# Machine-learning estimates for possibly hypothetical materials

YPt<sub>3</sub>Si<sub>2</sub> [Imma] | ML-r²SCAN | bulk modulus 176 GPa
Th2Ru2Zn [P4/mbm] | ML-GGA-PBEsol | bulk modulus 119 GPa
Ba<sub>3</sub>La<sub>2</sub>ScN<sub>5</sub> [I-4m2] | ML-r²SCAN | bulk modulus 70 GPa
Zn<sub>3</sub>FeSn<sub>4</sub>P<sub>16</sub>O<sub>48</sub> [P1] | ML-r²SCAN | bulk modulus 31.4 GPa
TaMnBe [Cmcm] | ML-r²SCAN | bulk modulus 155 GPa
C<sub>9</sub>H<sub>17</sub>CoN<sub>6</sub> [P-1] | ML-r²SCAN+rVV10 | bulk modulus 13.2 GPa
BaSr<sub>3</sub>Al<sub>2</sub>Pt<sub>4</sub> [I4mm] | ML-r²SCAN | bulk modulus 51.6 GPa
La<sub>7</sub>PtN<sub>2</sub>O<sub>28</sub> [I222] | ML-r²SCAN+rVV10 | bulk modulus 71 GPa